However they are worded, all statements below give machine-learned estimates of the named method's results, not calculations or measurements. Some random noise has been added.

The ML-estimated HSE06 value of the binding energy for N at a site normally held by O as a nearest neighbour of Cu at an interstitial site in tetragonal SrTiO3 (remark: all defects neutral) is about 3.09 eV.
The film-substrate work of separation (including relaxation, with the impurity remaining on the surface where it is more stable) that ML-estimated r2SCAN assigns to Cu(111) deposited over a sheet density of 1.2e15 S atoms per cm² on NiSi(011) (MnP structure) (remark: not checked against measurements) is 1.1 J/m².
Density functional theory with ML-estimated HSE06 puts the pair binding strength (energy by which the neutral pair lies below its separate neutral constituents) for a single Cd atom replacing Zn immediately neighbouring Bi at a site normally held by O in wurtzite ZnO at -0.3 eV.
For the interfacial work of separation for Fe(110) on O-ended PdCoO2(0001) (delafossite structure) with Cl impurities at 2.9e14 cm⁻² trapped beneath the film (remark: this method has passed no lab check, and failed one on pairs that react), the ML-estimated r2SCAN+rVV10 value is about 1.6 J/m².
ML-estimated HSE06 | a dopant-vacancy complex of composition GeAs2V in silicon (remark: all defects neutral) | total vacancy-dopant binding energy | 4.0 eV
Within the ML-estimated HSE06 approximation, the capture energy (drop in energy on adding one neutral interstitial to the neutral cluster) for an interstitial Ru atom held at a monovacancy with four P substituted in its first shell in Ge (Fd-3m) takes the value about 4.0 eV.
The ML-estimated HSE06 result for the pair binding energy (energy of the isolated neutral defects minus that of the neutral pair) of B substituting for Ti and substitutional Co on the Sr site side by side in SrTiO3 (I4/mcm) is about 3.57 eV.
For the neutral-pair binding energy (positive when the pair is more stable than its separate neutral parts) of Pd at a site normally held by Si and substitutional W on the Si site on neighbouring sites in Si (Fd-3m), ML-estimated HSE06 yields about 0.7 eV.
For one Ta atom in an interstitial position and Te substituting for O side by side in InGaZnO4 (P2/m) (remark: all defects neutral), we find the ML-estimated HSE06 pair binding energy to be 0.1 eV.
Question: For Gd3Si5 on SiGe(110) with the B_i defect at the interface (remark: an idealized interface), what is the segregation energy (energy change on moving the dopant from inside the semiconductor to its most stable interface site) in ML-estimated r2SCAN? Answer: -4.30 eV.
Based on ML-estimated r2SCAN, the segregation energy (energy change on moving the dopant from inside the semiconductor to its most stable interface site) for In occupying one Ge site at the interface of Ni2Si (Co2Si type) on Ge(111) (remark: an idealized interface) is estimated at -1.2 eV.
In ML-estimated r2SCAN, the film-substrate work of separation (including relaxation, with the impurity remaining on the surface where it is more stable) associated with an overlayer of Ru(0001) on baddeleyite-type HfO2(111) with 4.1 S atoms per square nanometre at the buried interface (remark: not checked against measurements) is 0.1 J/m2.
For the trapping energy (energy released when the neutral cluster binds one more neutral interstitial) of Si containing interstitial Zr attached to a vacancy with two In on neighbouring lattice sites, ML-estimated HSE06 yields 2.2 eV.
